Values estimated by a neural network for known or invented materials.

[ML-r2SCAN with HSE06 band edges] VIr on Si(110), with segregated In (remark: this method failed a lab check): ΦBn = 0.60 eV
[ML-HSE06, on the structure from r2SCAN+rVV10] germanium(IV) sulfide (GeS2) in R-3m, No. 166: ε∞ (HSE06) = 7.03
[ML-r2SCAN+rVV10] C2/m CuAl(001) on Cmcm CaTi2O4(001) (remark: this method failed a lab check): work of separation = 1.92 J/m2
[ML-r2SCAN+rVV10] ZnAlPSe in Pmn21, No. 31, neutral selenium monovacancy, Se-rich: E_f = 4.10 eV
[ML-r2SCAN] amorphous Ga34Si30Zn19Sc17 oxide (remark: a learned potential made the glass): static k value = 9.9
[ML-r2SCAN+rVV10] SnBi6Sb2Se in Imm2, No. 44: predicted E_gap = 0.00 eV
[ML-r2SCAN with HSE06 band edges] GaN(000-1)/LaPd3 interface (remark: this method failed a lab check): ΦBn = 1.72 eV
[ML-HSE06 + spin-orbit coupling] AlAs0.0625Sb0.9375/In0.4375Ga0.5625P0.4375Sb0.5625 on GaSb(110) (remark: this method failed a lab check): conduction band discontinuity ΔEc (positive if higher in the second layer) = -0.87 eV
[ML-r2SCAN] TiSiBeGe3Se in P4/nmm, No. 129: predicted E_gap = 0.00 eV
[ML-r2SCAN] Cs5Ge3 in Amm2, No. 38, (102) face: E_vac − EF = 1.67 eV
[ML-r2SCAN, quasi-harmonic to first order] MgSn2Cl6 in Pa-3, No. 205: r²SCAN orientation-averaged coefficient of linear thermal expansion at 300 K = 30.4 ppm/°C
[ML-r2SCAN on a learned potential's paths] GaIn3P4 in P-43m, No. 215, indium vacancy hopping, ion charge: 3, path: the easiest: migration barrier = 1.70 eV